Estimates for ideal, clean interfaces

ML-r²SCAN+rVV10 predicts that the monoclinic Ir4Si5(100)/monoclinic vanadium pentoxide (001) interface (remark: this method failed a lab check: work of separation) has an interface separation energy of 1.8 J/m^2. ML-r²SCAN+rVV10 predicts that the NaCl-type ThGe(100)/rock-salt indium monotelluride (100) interface has an interface separation energy of 1.2 J/m^2. ML-r²SCAN+rVV10 predicts that Rh(001) on SrMoO4(112) (scheelite structure) (remark: this method failed a lab check: a work of adhesion's change between two substrates) has a work of interfacial separation per unit area of 1 J/m^2. ML-r²SCAN+rVV10 predicts that the hexagonal cobalt(10-10)/hexagonal pentatitanium trisilicide (10-11) interface has an interface separation energy of 4.5 J/m^2. ML-r²SCAN+rVV10 predicts that P-3m1 SnSe2(0001) on P-3m1 AgScSe2(10-10) has an interface separation energy of 0.3 J/m^2. ML-r²SCAN+rVV10 gives the tetragonal Hf3Te2(001)/cubic SrTl(100) interface an interface separation energy of 1 J/m^2. ML-r²SCAN+rVV10 gives the cubic MgPd(100)/monoclinic manganese phosphorus trisulfide (001) interface (remark: this method failed a lab check: work of separation) an interface separation energy of 1.1 J/m^2. ML-r²SCAN+rVV10 gives Cmcm ZrSi(001) on Pnma Ca2Si(011) (remark: this method failed a lab check: work of separation) an interface separation energy of 1.5 J/m^2. ML-r²SCAN+rVV10 predicts that the hexagonal Zr5Si3(10-10)/hexagonal beryllium(10-11) interface has an interface separation energy of 3.3 J/m^2. ML-r²SCAN+rVV10 predicts that the tetragonal copper indium sulfide (110)/cubic potassium magnesium fluoride (110) interface has an interface separation energy of 0.8 J/m^2. ML-r²SCAN+rVV10 gives P6322 BaAl2O4(10-10) on P42/mnm FeGa3(111) an interface separation energy of 1.3 J/m^2. ML-r²SCAN+rVV10 predicts that the MAX-phase Ti2AlN(0001)/tetragonal bismuth oxychloride (001) interface (remark: this method failed a lab check: work of separation) has an interface separation energy of 1.8 J/m^2. ML-r²SCAN+rVV10 gives the tetragonal tantalum tetratelluride (110)/orthorhombic calcium orthostannate (101) interface (remark: this method failed a lab check: work of separation) an interface separation energy of 0.5 J/m^2. ML-r²SCAN+rVV10 predicts that I4/mcm Mo5Ge3(101) on I4/mcm Mo5Si3(101) has an interface separation energy of 4.5 J/m^2. ML-r²SCAN+rVV10 gives the tetragonal molybdenum disilicide (001)/cubic potassium magnesium fluoride (100) interface (remark: this method failed a lab check: work of separation) an interface separation energy of 0.5 J/m^2. ML-r²SCAN+rVV10 predicts that the cubic germanium(110)/monoclinic lanthanum tantalate (001) interface has an interface separation energy of 0.7 J/m^2. ML-r²SCAN+rVV10 predicts that the tetragonal chromium dioxide (100)/cubic calcium(111) interface has an interface separation energy of 3.7 J/m^2. ML-r²SCAN+rVV10 predicts that the orthorhombic Ca3GeO(110)/cubic potassium hexachloropalladate(IV) (111) interface has an interface separation energy of 2.2 J/m^2. ML-r²SCAN+rVV10 gives the tetragonal Nb4O5(100)/orthorhombic YGe3(010) interface an interface separation energy of 2.5 J/m^2. ML-r²SCAN+rVV10 predicts that Pm-3n Nb3Sn(110) on Pbcn BiVO4(010) (remark: this method failed a lab check: work of separation) has an interface separation energy of 2.6 J/m^2. ML-r²SCAN+rVV10 gives the rhodium(111)/tantalum pentoxide (100) interface (remark: this method failed a lab check: a work of adhesion's change between two substrates) a work of interfacial separation per unit area of 1.3 J/m^2. ML-r²SCAN+rVV10 gives the delafossite PtCoO2(01-12)/CsCl-type LiTl(110) interface an interface separation energy of 2.3 J/m^2. ML-r²SCAN+rVV10 predicts that the orthorhombic palladium diselenide (001)/cubic gallium arsenide (100) interface has an interface separation energy of 0.5 J/m^2. ML-r²SCAN+rVV10 predicts that the tetragonal titanium trialuminide (112)/fcc platinum(110) interface has an interface separation energy of 5 J/m^2.